Neural-network predictions for real and hypothetical materials (not calculations).

compound, symmetry, system, theory, remark, result
Zn₂SiO₄, "Pnma, No. 62", -, "ML-r2SCAN, quasi-harmonic to first order", -, r2SCAN-calculated average linear thermal expansivity at T = 300 K 2.4 ppm/°C
interface of Al₀.₁₈₇₅Ga₀.₈₁₂₅As₀.₀₆₂₅P₀.₉₃₇₅ with GaAs₀.₃₁₂₅P₀.₅Sb₀.₁₈₇₅ (substrate: AlP(110)), -, -, ML-HSE06 + SOC, this method failed a lab check, valence band discontinuity ΔEv (positive if higher in Al₀.₁₈₇₅Ga₀.₈₁₂₅As₀.₀₆₂₅P₀.₉₃₇₅) -0.87 eV
"a-Y–Si–O–N (24.2 at.% Y, 16.8 at.% Si, 37.2 at.% O and 21.8 at.% N)", -, -, an ML model of a learned potential, -, ρ_mass 4.39 g cm⁻³
Rh₂VBi, "I4/mmm, No. 139", "neutral Bi monovacancy, under bismuth-rich conditions", ML-DFT (r2SCAN), -, defect formation enthalpy ΔHf 1.47 eV